Estimates, from a fitted model

# ML-estimated thermal conductivity k [W/m·K]; ML-estimated bulk modulus [GPa]; ML-estimated enthalpy of formation [eV/atom]
Rb3AgS2, 0.96 19.2 -1.06
Ag2 S3 Si1, 0.274 54 -0.49
Y2Se3 (diyttrium triselenide), 2.59 55 -2.14
As2 Hf1 Pd4, 5.5 150 -0.68
Na5 Rb1 Se3, 2.13 23.7 -1.25
C2/m Sc0.89Tb1.11Ge2O7, 4.37 146 -2.91
S6 Sb1 Tl9, 0.384 20.7 -0.35
Cs5 F10 Li2 Sm1, 0.58 27.8 -3.31